HfWCo2Ga2 [P-4m2], temperature: 300 / ML-r²SCAN / directionally averaged lattice thermal conductivity κ_l at 300 K for a monoisotopic composition (Peierls–Boltzmann equation, r2SCAN): 15.4 W m-1 K-1
BiO6ScTe [P-31c], at a temperature of 300 K / ML-r²SCAN / lattice thermal conductivity without isotope scattering: 3.7 W m-1 K-1
B2BaGeO6 [P-1], at a temperature of 300 K / ML-r²SCAN / lattice thermal conductivity without isotope scattering: 4.0 W m-1 K-1
O20SbV7 [R3] / ML-r²SCAN / directionally averaged lattice thermal conductivity κ_l at 300 K for a monoisotopic composition (Peierls–Boltzmann equation, r2SCAN): 1.89 W m-1 K-1